# Approximate values from a learned model for possibly hypothetical materials (not simulated directly)

* a-In<sub>0.34</sub>Al<sub>0.32</sub>Sn<sub>0.24</sub>Nb<sub>0.1</sub>O<sub>1.72</sub>: ML-r2SCAN+rVV10 (remark: a learned potential made the glass) formation energy per atom -2.33 eV per atom
* a-Sb<sub>0.5</sub>S<sub>0.41</sub>Ti<sub>0.09</sub>: ML-r2SCAN+rVV10 (remark: a learned potential made the glass) formation energy per atom -0.28 eV per atom
* a-Ge<sub>0.82</sub>Zn<sub>0.14</sub>Si<sub>0.04</sub>O<sub>x</sub>: ML-r2SCAN+rVV10 (remark: a learned potential made the glass) formation energy per atom -1.74 eV per atom
* a-Te<sub>0.64</sub>Ge<sub>0.16</sub>Se<sub>0.14</sub>Sb<sub>0.06</sub>: ML-r2SCAN+rVV10 (remark: a learned potential made the glass) formation energy per atom 0.02 eV per atom
* a-Si<sub>0.98</sub>Al<sub>0.02</sub>O<sub>x</sub>: ML-r2SCAN+rVV10 (remark: a learned potential made the glass) formation energy per atom -2.97 eV per atom
* a-Si-N (36 at.% N, balance Si, density 2.778 g/cm³): ML-r2SCAN+rVV10 (remark: a learned potential made the glass) formation energy per atom -0.51 eV per atom
* a-Ge<sub>0.45</sub>Ti<sub>0.21</sub>La<sub>0.21</sub>Ta<sub>0.13</sub>O<sub>1.96</sub>: ML-r2SCAN+rVV10 (remark: a learned potential made the glass) formation energy per atom -2.68 eV per atom
* a-Sn<sub>0.41</sub>As<sub>0.36</sub>Se<sub>0.23</sub>: ML-r2SCAN+rVV10 (remark: a learned potential made the glass) formation energy per atom -0.08 eV per atom
* a-Zr<sub>0.56</sub>Hf<sub>0.29</sub>In<sub>0.1</sub>Ti<sub>0.05</sub>O<sub>1.95</sub>: ML-r2SCAN+rVV10 (remark: a learned potential made the glass) formation energy per atom -3.52 eV per atom
* Fe<sub>0.7</sub>B<sub>0.18</sub>Co<sub>0.12</sub> amorphous alloy: ML-DFT (r2SCAN) (remark: a learned potential made the glass) formation energy per atom 0.03 eV per atom
* Fe<sub>0.62</sub>Co<sub>0.19</sub>Ge<sub>0.19</sub> amorphous alloy: ML-DFT (r2SCAN) (remark: a learned potential made the glass) formation energy per atom 0.03 eV per atom
* Au<sub>0.49</sub>Nb<sub>0.45</sub>P<sub>0.06</sub> amorphous alloy: ML-DFT (r2SCAN) (remark: a learned potential made the glass) formation energy per atom -0.09 eV per atom
* amorphous silicon lanthanum oxynitride (Si<sub>0.76</sub>La<sub>0.24</sub>O<sub>0.418</sub>N<sub>0.975</sub>): ML-r2SCAN+rVV10 (remark: a learned potential made the glass) formation energy per atom -1.82 eV per atom
* a-Te<sub>0.6</sub>Ge<sub>0.21</sub>Sn<sub>0.19</sub>: ML-r2SCAN+rVV10 (remark: a learned potential made the glass) formation energy per atom -0.02 eV per atom
* a-Si-B-O-N (cation ratio Si:B = 67:33, N/(N+O) = 0.33): ML-r2SCAN+rVV10 (remark: a learned potential made the glass) formation energy per atom -2.14 eV per atom
* a-Al<sub>0.73</sub>Hf<sub>0.2</sub>Ti<sub>0.07</sub>O<sub>1.64</sub>: ML-r2SCAN+rVV10 (remark: a learned potential made the glass) formation energy per atom -3.35 eV per atom
* Ni<sub>0.58</sub>P<sub>0.22</sub>Cu<sub>0.2</sub> amorphous alloy: ML-DFT (r2SCAN) (remark: a learned potential made the glass) formation energy per atom -0.26 eV per atom
* a-Zr-H (20 at.% H, balance Zr, density 2.096 g/cm³): ML-r2SCAN+rVV10 (remark: a learned potential made the glass) formation energy per atom -0.09 eV per atom
* a-Sc<sub>0.65</sub>Al<sub>0.15</sub>Mg<sub>0.15</sub>Zr<sub>0.05</sub>O<sub>1.45</sub>: ML-r2SCAN+rVV10 (remark: a learned potential made the glass) formation energy per atom -3.58 eV per atom
* Zn<sub>0.61</sub>Ti<sub>0.24</sub>Y<sub>0.15</sub> amorphous alloy: ML-DFT (r2SCAN) (remark: a learned potential made the glass) formation energy per atom -0.11 eV per atom
* Co<sub>0.61</sub>Ti<sub>0.2</sub>Ni<sub>0.13</sub>W<sub>0.06</sub> amorphous alloy: ML-DFT (r2SCAN) (remark: a learned potential made the glass) formation energy per atom -0.02 eV per atom
* Fe<sub>0.39</sub>Co<sub>0.36</sub>P<sub>0.25</sub> amorphous alloy: ML-DFT (r2SCAN) (remark: a learned potential made the glass) formation energy per atom -0.17 eV per atom
* a-Al<sub>0.3</sub>Zr<sub>0.3</sub>Hf<sub>0.24</sub>Si<sub>0.16</sub>O<sub>1.85</sub>: ML-r2SCAN+rVV10 (remark: a learned potential made the glass) formation energy per atom -3.43 eV per atom
* a-La<sub>0.65</sub>Ga<sub>0.2</sub>Mg<sub>0.11</sub>Al<sub>0.04</sub>O<sub>1.45</sub>: ML-r2SCAN+rVV10 (remark: a learned potential made the glass) formation energy per atom -3.28 eV per atom